Surrogate-model predictions

With estimated r²SCAN+rVV10, we obtain for Pm-3m HoHg(111) on Fm-3m Ag(100) an interfacial work of separation of 2.1 J m-2.
Calculations on a film of dirhodium phosphide (110) on VIr3(110) with estimated r²SCAN+rVV10 yield an interfacial work of separation of 4.6 J m-2.
With estimated r²SCAN+rVV10, we obtain for C2/m TaAs2(10-1) on Fdd2 Y3Ge5(010) an interfacial work of separation of 1.5 J m-2.
With estimated r²SCAN+rVV10, we obtain for a film of TaNi2(112) on Nb3Au(100) an interfacial work of separation of 4.7 J m-2.
With estimated r²SCAN+rVV10, we obtain for a film of manganese arsenide (10-10) on tantalum monoboride (001) an interfacial work of separation of 2.6 J m-2.
With estimated r²SCAN+rVV10, we obtain for a film of osmium(10-10) on Nb5Se4(100) an interfacial work of separation of 2.5 J m-2.
With estimated r²SCAN+rVV10, we obtain for R-3 CaPdF6(01-12) on Pnma LaBO3(011) an interfacial work of separation of 0.7 J m-2.
With estimated r²SCAN+rVV10, we obtain for a film of barium fluoride (111) on BiGaO3(001) an interfacial work of separation of 0.6 J m-2.
Calculations on a film of tantalum arsenide (101) on LaPd3(100) with estimated r²SCAN+rVV10 yield an interfacial work of separation of 3.2 J m-2.
With estimated r²SCAN+rVV10, we obtain for a film of HoTl(110) on zirconium dihydride (101) an interfacial work of separation of 1.8 J m-2.
Calculations on a film of cubic zinc sulfide (100) on argon(111) with estimated r²SCAN+rVV10 yield an interfacial work of separation of 0.1 J m-2.
With estimated r²SCAN+rVV10, we obtain for Fm-3m ScN(100) on Pnma BaCl2(100) an interfacial work of separation of 0.4 J m-2.
With estimated r²SCAN+rVV10, we obtain for potassium(110) on an O-ended PtCoO2(0001) substrate (remark: this method has passed no lab check, and failed one on pairs that react) an interfacial work of separation of 2.7 J m-2.
With estimated r²SCAN+rVV10, we obtain for a film of V3Sn(110) on Zr5Te6(11-20) an interfacial work of separation of 3.3 J m-2.
Calculations on I41/amd ScVO4(101) on Pnma CaSnO3(010) with estimated r²SCAN+rVV10 yield an interfacial work of separation of 1.4 J m-2.
With estimated r²SCAN+rVV10, we obtain for a film of tellurium(10-10) on calcium orthostannate (010) an interfacial work of separation of 0.8 J m-2.
Calculations on Fm-3m Ag(100) on Pbca ZnAs(010) with estimated r²SCAN+rVV10 (remark: this method failed a lab check: work of separation) yield an interfacial work of separation of 1.4 J m-2.
Calculations on a film of chromium monoboride (010) on titanium aluminide (101) with estimated r²SCAN+rVV10 yield an interfacial work of separation of 4.8 J m-2.
Calculations on a film of dysprosium dihydride (111) on barium hexafluorostannate (11-20) with estimated r²SCAN+rVV10 (remark: this method failed a lab check: work of separation) yield an interfacial work of separation of 1.9 J m-2.
Calculations on a film of niobium(110) on potassium selenide (111) with estimated r²SCAN+rVV10 (remark: this method failed a lab check: work of separation) yield an interfacial work of separation of 0.5 J m-2.
Calculations on I41/amd YSi2(001) on Pnnm CuSe2(101) with estimated r²SCAN+rVV10 yield an interfacial work of separation of 1.8 J m-2.
With estimated r²SCAN+rVV10, we obtain for a film of SrPd5(11-21) on Cr3C(010) an interfacial work of separation of 4.5 J m-2.
With estimated r²SCAN+rVV10, we obtain for a film of Ba2Nb5O9(001) on vanadium nitride (100) an interfacial work of separation of 2.1 J m-2.
With estimated r²SCAN+rVV10, we obtain for a film of indium bismuthide (001) on Fe3Al2Si4(010) an interfacial work of separation of 1.5 J m-2.
With estimated r²SCAN+rVV10, we obtain for a film of potassium nickel trifluoride (100) on orthorhombic perovskite barium titanate (100) an interfacial work of separation of 2 J m-2.
Calculations on Mo(110) on Sn-ended Zr2SnC(0001) (211 MAX structure) with estimated r²SCAN+rVV10 (remark: this method has passed no lab check, and failed one on pairs that react) yield an interfacial work of separation of 3.6 J m-2.
Calculations on iron(110) on a strontium hafnate (001) substrate with estimated r²SCAN+rVV10 (remark: this method failed a lab check: a work of adhesion's change between two substrates) yield an interfacial work of separation of 1.7 J m-2.
Calculations on Pm-3m LaMg(110) on P-3m1 Ta2C(0001) with estimated r²SCAN+rVV10 yield an interfacial work of separation of 2.9 J m-2.
Calculations on a film of neodymium(0001) on cubic zinc sulfide (111)B with estimated r²SCAN+rVV10 (remark: this method failed a lab check: work of separation) yield an interfacial work of separation of 2.3 J m-2.
With estimated r²SCAN+rVV10, we obtain for a film of Pt3Si(11-1) on Nb4AlC3(0001) an interfacial work of separation of 5.1 J m-2.
With estimated r²SCAN+rVV10, we obtain for P4/nmm Ta2Se(001) on Pm-3m TlCl(100) (remark: this method failed a lab check: work of separation) an interfacial work of separation of 0.3 J m-2.
Calculations on P-3m1 PtSe2(0001) on Pm-3m TiIr3(110) with estimated r²SCAN+rVV10 yield an interfacial work of separation of 2 J m-2.